A fitted model's guesses for real and hypothetical materials:

When the interface of magnesium sulfide with MgS<sub>0.9375</sub>Se<sub>0.0625</sub> (substrate: InP(001)) is calculated with ML-HSE06 + spin-orbit coupling (remark: this method failed a lab check), the electron barrier from the first layer into the second is 0.0 eV.
We ran ML-HSE06 + spin-orbit coupling on the interface of Hg<sub>0.4375</sub>Cd<sub>0.5625</sub>S<sub>0.6875</sub>Se<sub>0.3125</sub> with In<sub>0.5</sub>Ga<sub>0.5</sub>P<sub>0.3125</sub>Sb<sub>0.6875</sub> (substrate: GaSb(001)) (remark: this method failed a lab check) and found that its electron barrier from the first layer into the second is 0.6 eV.
We ran ML-HSE06 + spin-orbit coupling on the interface of GaAs<sub>0.1875</sub>P<sub>0.8125</sub> with aluminum phosphide (substrate: ZnS(110)) (remark: this method failed a lab check) and found that its electron barrier from the first layer into the second is -0.6 eV.
When In0.25Al0.75P/In0.4375Ga0.5625As on InP(001) is calculated with ML-HSE06 + spin-orbit coupling (remark: this method failed a lab check), the electron barrier from the first layer into the second is -0.4 eV.
We ran ML-HSE06 + spin-orbit coupling on In0.3125Ga0.6875P/Al0.8125Ga0.1875As0.25P0.75 on GaAs(001) (remark: this method failed a lab check) and found that its electron barrier from the first layer into the second is -0.4 eV.
When the interface of gallium arsenide with Zn<sub>0.25</sub>Mg<sub>0.75</sub>S<sub>0.6875</sub>Se<sub>0.3125</sub> (substrate: GaAs(110)) is calculated with ML-HSE06 + spin-orbit coupling (remark: this method failed a lab check), the electron barrier from the first layer into the second is 0.3 eV.
When the interface of indium phosphide with In<sub>0.5</sub>Al<sub>0.5</sub>As<sub>0.5</sub>Sb<sub>0.5</sub> (substrate: InP(001)) is calculated with ML-HSE06 + spin-orbit coupling (remark: this method failed a lab check), the electron barrier from the first layer into the second is 0.5 eV.
We ran ML-HSE06 + spin-orbit coupling on Hg0.4375Cd0.5625S/AlSb on GaSb(001) (remark: this method failed a lab check) and found that its electron barrier from the first layer into the second is 1.5 eV.
We ran ML-HSE06 + spin-orbit coupling on the interface of AlAs<sub>0.1875</sub>P<sub>0.8125</sub> with In<sub>0.125</sub>Al<sub>0.875</sub>P (substrate: Ge(110)) (remark: this method failed a lab check) and found that its electron barrier from the first layer into the second is 0.1 eV.
When the interface of Al<sub>0.125</sub>Ga<sub>0.875</sub>P<sub>0.625</sub>Sb<sub>0.375</sub> with gallium arsenide (substrate: GaAs<sub>0.625</sub>P<sub>0.375</sub>(001)) is calculated with ML-HSE06 + spin-orbit coupling (remark: this method failed a lab check), the electron barrier from the first layer into the second is -0.2 eV.
When the interface of Zn<sub>0.4375</sub>Mg<sub>0.5625</sub>Te with Hg<sub>0.4375</sub>Zn<sub>0.5625</sub>Te (substrate: CdTe(001)) is calculated with ML-HSE06 + spin-orbit coupling (remark: this method failed a lab check), the electron barrier from the first layer into the second is -1.0 eV.
When the interface of Al<sub>0.875</sub>Ga<sub>0.125</sub>As with Si<sub>0.15625</sub>Ge<sub>0.84375</sub> (substrate: Si<sub>0.53125</sub>Ge<sub>0.46875</sub>(001)) is calculated with ML-HSE06 + spin-orbit coupling (remark: this method failed a lab check), the electron barrier from the first layer into the second is 0.1 eV.
When the interface of In<sub>0.3125</sub>Ga<sub>0.6875</sub>As with In<sub>0.6875</sub>Al<sub>0.0625</sub>Ga<sub>0.25</sub>As (substrate: GaAs(001)) is calculated with ML-HSE06 + spin-orbit coupling (remark: this method failed a lab check), the electron barrier from the first layer into the second is -0.1 eV.
We ran ML-HSE06 + spin-orbit coupling on the interface of MgS<sub>0.875</sub>Te<sub>0.125</sub> with Zn<sub>0.5625</sub>Cd<sub>0.1875</sub>Mg<sub>0.25</sub>S<sub>0.3125</sub>Se<sub>0.6875</sub> (substrate: GaAs(001)) (remark: this method failed a lab check) and found that its electron barrier from the first layer into the second is -0.6 eV.
When the interface of Cd<sub>0.3125</sub>Mg<sub>0.6875</sub>Te with Hg<sub>0.5</sub>Mg<sub>0.5</sub>Se<sub>0.4375</sub>Te<sub>0.5625</sub> (substrate: MgTe(110)) is calculated with ML-HSE06 + spin-orbit coupling (remark: this method failed a lab check), the electron barrier from the first layer into the second is -1.2 eV.
We ran ML-HSE06 + spin-orbit coupling on the interface of Hg<sub>0.5625</sub>Cd<sub>0.4375</sub>Se with indium arsenide (substrate: GaSb(001)) (remark: this method failed a lab check) and found that its electron barrier from the first layer into the second is 0.2 eV.